Estimates, from a fitted model

For each compound: ML-estimated Debye temperature Θ_D [K]; ML-estimated hardness [GPa]; ML-estimated compression modulus [GPa]; ML-estimated polycrystalline Young's modulus [GPa]; ML-estimated formation energy [eV/at.]
Nb0.39Ti0.61 = 236 2.80 124 69 -0.03
Mo5P1.2B1.8 = 489 14.8 281 353 -0.43
LaPd2 [Fd-3m] = 217 3.60 108 99 -0.85
Hf4Al2O [Fd-3m] = 299 9.0 156 211 -1.11
Sr2CuTe0.6Mo0.4O6 = 408 7.4 127 146 -2.25
SbTe₀.₈₇S₀.₁₃ = 176 0.84 38.4 46.8 -0.14
FeSTa = 402 8.5 178 250 -0.65
Ce₀.₀₈Gd₀.₉₂ = 168 0.73 36.1 52 -0.09
O₇Os₂Sr₂ = 402 9.1 150 167 -2.01
Ir₂K = 205 4.09 128 123 0.11
BaAlP4 = 322 5.00 42.7 71 -0.78
SrGa₀.₅₉Al₀.₄₁Ge = 279 3.52 50 85 -0.56
Ni₂TaTl = 192 3.25 163 114 -0.10
H₆Ni₂Pt = 389 3.67 124 124 0.00
AsMgOSm = 361 6.4 85 123 -2.28
Al₈Cu₄Sc [I4/mmm, #139] = 491 8.0 114 169 -0.30